Surrogate-model predictions for known or invented materials

compound  theory  remark  Schottky barrier Φn [eV]
NiB(010) [Cmcm] on MgO(100) [Fm-3m]  ML-r2SCAN+rVV10 with HSE06 band edges  this method failed a lab check  3.89
Nb2GaC(0001) [P63/mmc] on BaS3(001) [P-421m]  ML-r2SCAN+rVV10 with HSE06 band edges  this method failed a lab check  0.88
NiS(11-20) [R3m] on GaP(110) [F-43m]  ML-r2SCAN+rVV10 with HSE06 band edges  this method failed a lab check  1.34
Os(0001) [P63/mmc] on ZrCl2(0001) [R3m]  ML-r2SCAN+rVV10 with HSE06 band edges  this method failed a lab check  1.22
HoHg(100) [Pm-3m] on CaCrO4(100) [I41/amd]  ML-r2SCAN+rVV10 with HSE06 band edges  this method failed a lab check; 4f levels left out  0.15
TiRu(110) [Pm-3m] on Cu3TaTe4(110) [P-43m]  ML-r2SCAN+rVV10 with HSE06 band edges  this method failed a lab check  0.67
Ni3Sn4(001) [C2/m] on Cu2CdSiS4(110) [Pmn21]  ML-r2SCAN+rVV10 with HSE06 band edges  this method failed a lab check  1.24
Fd-3m ScNi2(110) on Cm ScAl3N4(010) [wurtzite (11-20)]  ML-r2SCAN+rVV10 with HSE06 band edges  this method failed a lab check  2.25